| formula | space group | system | method | remark | result |
|---|---|---|---|---|---|
| Ge0.90625Si0.09375/Ga0.125Al0.875As interface on InP(001) | - | - | ML-HSE06 with spin–orbit coupling | this method failed a lab check | CBO (Al0.875Ga0.125As relative to Si0.09375Ge0.90625) 0.4 eV |
| Ag3B3SiSe8 | P-4 | - | ML-r2SCAN and r2SCAN+rVV10 | - | total (electronic + ionic) dielectric constant 10 |
| film of YPd3 on InGaP2(110) | - | - | ML-r2SCAN with HSE06 band edges | this method failed a lab check | Schottky barrier to the conduction band 0.9 eV |
| La2WO5(O2) | Pnma | (112) slab | ML-r2SCAN+rVV10 | - | E_surf 0.8 J m-2 |
| crystalline IrW deposited on amorphous ZrO2, with 7 interfacial O atoms per nm² | - | - | ML-r2SCAN meta-GGA | a learned potential made the glass | unrelaxed W_sep 2.6 J m-2 |
| Sr6Mn5O15 | R32 | at a temperature of 300 K | ML-r2SCAN+U | - | κ_lat without phonon-isotope scattering 1.8 W m⁻¹ K⁻¹ |
| Ni3Be deposited on amorphous HfO2, with 4.5 interfacial O atoms per nm² | - | - | ML-r2SCAN meta-GGA | a learned potential made the glass; this method failed a lab check | Φm,eff 4.8 eV |
| MgSnAs2 | I-42d | Ni atom occupying a Sn lattice site | ML-r2SCAN+rVV10 with HSE06 band edges | further charges may be stable | (0/1-) thermodynamic transition level above the valence band edge 0.5 eV |
| Cr(110)/Ga2O3(0001) (corundum type) stack | - | - | ML-r2SCAN+rVV10 with HSE06 band edges | - | Schottky barrier to the conduction band 1.0 eV |
| cubic LaMg3(110)/cubic Si(110) junction | - | - | ML-r2SCAN+rVV10 | this method failed a lab check | work of separation 2.5 J m-2 |
| amorphous Fe41B35Ni24 | - | - | ML-r2SCAN meta-GGA | a learned potential made the glass | E_form -0.1 eV per atom |
| film of HfAl3 on CdS(0001) | - | - | ML-r2SCAN with HSE06 band edges | this method failed a lab check | Schottky barrier to the conduction band -0.3 eV |
| Nb3I6BrCl2O3 | C2 | - | ML-r2SCAN meta-GGA | - | αV/3 at room temperature 21 10⁻⁶/K |
| film of TiCr2 on Cd2SeTe(001) | - | - | ML-r2SCAN with HSE06 band edges | this method failed a lab check | Schottky barrier to the conduction band 0.0 eV |
| SbSeBr (antimony selenobromide) | R3m | - | ML-r2SCAN+rVV10 | - | formation energy -0.5 eV per atom |
| C2/c LaNbO4(010) on I-42d AgAlSe2(101) | - | - | ML-r2SCAN+rVV10 with HSE06 band edges | - | VBO (LaNbO4 relative to AgAlSe2) -2.7 eV |